Values estimated by a neural network for known or invented materials

compound  space group  case  functional  remark  result
Zr10U3Ta3C16  R3m  -  ML-r²SCAN  -  E_form -0.80 eV per atom
Si(111)/LaPd₃ interface  -  -  ML-r²SCAN  -  interfacial energy per unit area (γ_int) -0.19 J/m²
MgAg(110)/monoclinic Al₂O₃(100) stack  -  -  ML-r2SCAN+rVV10 with HSE06 band edges  this method failed a lab check  electron barrier height 1.78 eV
1L-InSe in contact with NiSi₂(110)  -  -  ML-r2SCAN+rVV10  -  unrelaxed W_sep 0.33 J/m²
CaPt₂Zn₄  #224  (221) surface plane  ML-r²SCAN  -  surface energy γ 1.11 J/m²
Pd₃Sc₃Sn  #176  (112̄1) surface plane  ML-r2SCAN+rVV10  -  surface energy γ 1.47 J/m²
Ca₂CuF₈Sn  #2  -  ML-r2SCAN and HSE06  -  total (electronic + ionic) dielectric constant 15.4
RaMgO2  P3121  -  ML-HSE06 with spin-orbit coupling where it matters, over all directions  -  electron band mass 0.36 m_e
P41212 TeO2(101) on C2/m AlNbO4(001)  -  -  ML-r2SCAN+rVV10  this method failed a lab check  separation work 0.66 J/m²
AlGaSb (Al fraction 0.125)/InAlAs (In fraction 0.6875) interface grown on InP(001)  -  -  ML-HSE06+SOC  this method failed a lab check  Ev(Al₀.₁₂₅Ga₀.₈₇₅Sb) - Ev(In₀.₆₈₇₅Al₀.₃₁₂₅As) 0.93 eV
Mo₂O₉TeTl₂  #15  -  ML-r2SCAN, quasi-harmonic to first order  -  average linear CTE at room temperature (r2SCAN) 16.6 10⁻⁶/K
Mo₂C(110)–Sn(100) interface  -  -  ML-r2SCAN+rVV10  this method failed a lab check  ideal work of separation (W_sep) 2.80 J/m²
H₄Li₄RhZn₃  #59  (201) surface plane  ML-r2SCAN+rVV10  -  work function 3.32 eV
GeS₂V₄  #63  (130) surface plane  ML-r2SCAN+rVV10  -  work function 4.13 eV
BaBrNSr  #166  vacancy-mediated Br self-diffusion, ion charge: 2, path: the easiest  ML-r2SCAN on a learned potential's paths  -  diffusion energy barrier 1.08 eV
PtRb₂Sb  #63  (010) surface plane  ML-r2SCAN+rVV10  -  work function 1.63 eV
amorphous La43Ta42Te8Nb7 oxide  -  -  ML-r2SCAN+rVV10  a learned potential made the glass  formation energy E_f -3.24 eV per atom
In0.875Ga0.125As0.3125P0.6875/GaAs0.8125P0.1875 on In0.375Ga0.625As(001)  -  -  ML-HSE06+SOC  this method failed a lab check  Ec(GaAs₀.₈₁₂₅P₀.₁₈₇₅) - Ec(In₀.₈₇₅Ga₀.₁₂₅As₀.₃₁₂₅P₀.₆₈₇₅) 0.20 eV
In₀.₅Al₀.₅As₀.₃₁₂₅P₀.₆₈₇₅/InAlAs (In fraction 0.25) interface grown on GaAs(001)  -  -  ML-HSE06+SOC  this method failed a lab check  Ec(In₀.₂₅Al₀.₇₅As) - Ec(In₀.₅Al₀.₅As₀.₃₁₂₅P₀.₆₈₇₅) -0.02 eV
AuF₇Zn  #74  at 300 K  ML-r²SCAN  -  lattice thermal conductivity κl in the absence of isotopic disorder 1.23 W m⁻¹ K⁻¹
N₅Th₄  #87  (110) surface plane  ML-r²SCAN  -  surface energy γ 1.03 J/m²
MgGeO₃(110)/Ge₂ON₂(110) heterojunction  -  -  ML-r2SCAN+rVV10 with HSE06 band edges  -  Ev(MgGeO₃) - Ev(Ge₂ON₂) -0.86 eV
AlNO₃Pr₂  #71  -  ML-r²SCAN  -  electronic part of the relative permittivity (εel) 5.67
KTa₀.₇₅Nb₀.₂₅O₃/LaLuO₃ interface grown on SrTiO₃(001)  -  -  an ML model of a dielectric-dependent hybrid+SOC  this method failed a lab check  Ev(KTa₀.₇₅Nb₀.₂₅O₃) - Ev(LaLuO₃) -0.63 eV